A fitted model's guesses for possibly hypothetical materials:

With ML-r2SCAN, we obtain for trigonal Ge2In2Sc [P-3m1] an imaginary permittivity ε″ at 633 nm of 28.9.
With ML-r2SCAN, we obtain for orthorhombic Ca5InNi2 [Immm] an imaginary permittivity ε″ at 633 nm of 13.8.
With ML-r2SCAN, we obtain for tetragonal Ag3CoCu10Ir2La6 [P-4m2] an imaginary permittivity ε″ at 633 nm of 18.8.
With ML-r2SCAN, we obtain for Al2Zn3FeMo4Rh3 [I4mm] an imaginary permittivity ε″ at 633 nm of 32.6.
With ML-r2SCAN, we obtain for tetragonal MgMnPtY [P4/mmm] an imaginary permittivity ε″ at 633 nm of 14.2.
Calculations on monoclinic Bi6Ca6Cu5GaSc [C2/m] with ML-r2SCAN yield an imaginary permittivity ε″ at 633 nm of 16.7.
Calculations on TaTi6Zn3Au2 [P4/mmm] with ML-r2SCAN yield an imaginary permittivity ε″ at 633 nm of 21.3.
Calculations on HgPdMgIn [Cm] with ML-r2SCAN yield an imaginary permittivity ε″ at 633 nm of 21.3.